Sb$_2$PdSe$_7$ homobilayer by ML-r2SCAN+rVV10 (remark: this method failed a lab check) → work of adhesion 0.343 J/m²
HfCl$_3$ bilayer (space group No. 151) by ML-r2SCAN+rVV10 (remark: this method failed a lab check) → work of adhesion 0.199 J/m²
Ti$_2$PSe$_2$ homobilayer by ML-r2SCAN+rVV10 (remark: this method failed a lab check) → work of adhesion 0.374 J/m²
MgAl$_2$Te$_4$ homobilayer by ML-r2SCAN+rVV10 (remark: this method failed a lab check) → work of adhesion 0.226 J/m²
bilayer Ta2GeTe4 by ML-r2SCAN+rVV10 (remark: this method failed a lab check) → work of adhesion 0.338 J/m²
GaSnTe homobilayer by ML-r2SCAN+rVV10 (remark: this method failed a lab check) → work of adhesion 0.243 J/m²
InSeI homobilayer by ML-r2SCAN+rVV10 (remark: this method failed a lab check) → work of adhesion 0.205 J/m²
LaS$_3$ homobilayer by ML-r2SCAN+rVV10 (remark: this method failed a lab check) → work of adhesion 0.303 J/m²
bilayer TaPd2S2 by ML-r2SCAN+rVV10 (remark: this method failed a lab check) → work of adhesion 0.409 J/m²
InSeBr homobilayer by ML-r2SCAN+rVV10 (remark: this method failed a lab check) → work of adhesion 0.204 J/m²
InGeTe$_3$ homobilayer by ML-r2SCAN+rVV10 (remark: this method failed a lab check) → work of adhesion 0.264 J/m²
AsI$_2$ homobilayer by ML-r2SCAN+rVV10 (remark: this method failed a lab check) → work of adhesion 0.216 J/m²
bilayer TaS2Cl2 by ML-r2SCAN+rVV10 (remark: this method failed a lab check) → work of adhesion 0.228 J/m²
bilayer CaSbO2F by ML-r2SCAN+rVV10 (remark: this method failed a lab check) → work of adhesion 0.339 J/m²
WAg$_2$Se$_4$ homobilayer by ML-r2SCAN+rVV10 (remark: this method failed a lab check) → work of adhesion 0.280 J/m²
GaSe$_3$ homobilayer by ML-r2SCAN+rVV10 (remark: this method failed a lab check) → work of adhesion 0.290 J/m²
NbOsSe$_4$ homobilayer by ML-r2SCAN+rVV10 (remark: this method failed a lab check) → work of adhesion 0.366 J/m²
MoNCl$_3$ homobilayer by ML-r2SCAN+rVV10 (remark: this method failed a lab check) → work of adhesion 0.161 J/m²
bilayer In2Si4O11 by ML-r2SCAN+rVV10 (remark: this method failed a lab check) → work of adhesion 0.312 J/m²
SiSb$_2$Te$_4$ homobilayer by ML-r2SCAN+rVV10 (remark: this method failed a lab check) → work of adhesion 0.329 J/m²
AgCSO$_3$Cl$_3$ homobilayer by ML-r2SCAN+rVV10 (remark: this method failed a lab check) → work of adhesion 0.150 J/m²
PAsO$_3$ homobilayer by ML-r2SCAN+rVV10 (remark: this method failed a lab check) → work of adhesion 0.237 J/m²
GaTe$_3$ homobilayer by ML-r2SCAN+rVV10 (remark: this method failed a lab check) → work of adhesion 0.316 J/m²
bilayer VSiSe3 by ML-r2SCAN+rVV10 (remark: this method failed a lab check) → work of adhesion 0.281 J/m²